Estimated by a model fitted to DFT

estimated HSE06 gives the Zn_C-H_i pair in 4H-SiC (remark: shallow levels aren't counted) a (+1/0) level measured from the valence band maximum of 0.68 eV. ML-estimated HSE06 predicts that Br on O's site next to Ga on Al's site in sapphire (Al2O3) has a binding energy for E_F pinned at the valence band's top of 0.14 eV. surrogate r2SCAN gives the +3 state of Bi on interstitial sites in HfO2 (P21/c) (monoclinic) a migration barrier of 2.26 eV.